# Neural-network predictions for possibly hypothetical materials (not calculations)

Compound, Space group, Method, Result
Pd₆Zr₅In, "C2/m, No. 12", ML-r2SCAN, luminous transmittance T_lum for a 10 nm thin film 33.7 %
Ba₂Au₃Si₄Sn, "P4̄m2, No. 115", ML-r2SCAN, imaginary part of the dielectric constant due to interband transitions at 1 eV 26.4
V₂ScB₆, "P3̄m1, No. 164", ML-r2SCAN, width of the hyperbolic frequency range 0.000 eV
CoCrN3, R-3, ML-HSE06, sub-gap reflectivity R 0.404